Estimated by a model fitted to DFT

Compound, Theory, Remark, Work of separation [J/m²]
P63/mcm Sc5Ge3(10-10) on Pm-3m TiTc(111), ML-estimated r2SCAN+rVV10, -, 3.89
Im-3m W(111) on R-3m B6O(10-11), ML-estimated r2SCAN+rVV10, this method failed a lab check: work of separation, 3.56
Ge (110) with a BaSrTi2O6 (100) [perovskite (110)] overlayer, ML-estimated r2SCAN+rVV10, -, 1.27
AgAuF4 (110) with a Hf5Si3 (10-10) overlayer, ML-estimated r2SCAN+rVV10, this method failed a lab check: work of separation, 6.14
Fm-3m Pd(110) on P42/mnm ZnF2(110), ML-estimated r2SCAN+rVV10, this method failed a lab check: work of separation, 0.8
Im-3m Mo(110) on Fm-3m K2SnCl6(110), ML-estimated r2SCAN+rVV10, this method failed a lab check: work of separation, 1.54
Pnma Cr3C(001) on Pbam Pb3O4(100), ML-estimated r2SCAN+rVV10, this method failed a lab check: work of separation, 3.68
SiO2 (110) [I-42d] with a LuNbO4 (010) overlayer, ML-estimated r2SCAN+rVV10, -, 2.32